# Approximate values from a learned model for real and hypothetical materials (not simulated directly)

We ran ML-r2SCAN on an isolated Zn impurity in Hf (space group #194) and found that its heat of solution from its element is 0.03 eV.

We ran ML-r2SCAN on the a-SiO₂/a-HfO₂ interface with Ce–P oxide interlayer (cation ratio 75:25) (remark: a learned potential made the glass; this method failed a lab check; the HfO2 is largely crystalline) and found that its threshold shift is -0.562 V.

When amorphous Ba69Hf31 oxide is calculated with ML-r2SCAN+rVV10 (remark: a learned potential made the glass), the Young's modulus is 50.9 GPa.

We ran ML-r2SCAN on amorphous Ga71Mo29 oxynitride with 8% N (remark: a learned potential made the glass) and found that its static dielectric constant is 11.7.